ML estimates for possibly hypothetical materials:

interface of AlAs₀.₀₆₂₅P₀.₉₃₇₅ with AlAs₀.₂₅P₀.₇₅, coherently strained to (001)-oriented GaAs₀.₁₈₇₅P₀.₈₁₂₅; ML-HSE06 + spin-orbit coupling (remark: this method failed a lab check); valence band lineup (first layer measured from the second layer) -0.16 eV